Estimated by a model fitted to DFT

3C-SiC, nearest-neighbour configuration of the B_C substitutional defect and Ge occupying one Si site / estimated HSE06 (remark: shallow levels aren't counted) / E(0/-1) − E_VBM 0.77 eV